Estimates from a network trained on simulations:

According to ML-r²SCAN with hybrid band edges, the amorphous HfO$_{1.22}$N$_{0.52}$/SiGe$_3$ heterojunction (remark: a learned potential made the glass; this method failed a lab check) has an electron barrier of 1.67 eV.
At the ML-r²SCAN with hybrid band edges level, the amorphous Si$_{0.8}$Sr$_{0.2}$O$_{1.8}$/Ge heterojunction (remark: a learned potential made the glass; this method failed a lab check) shows an electron barrier of 3.78 eV.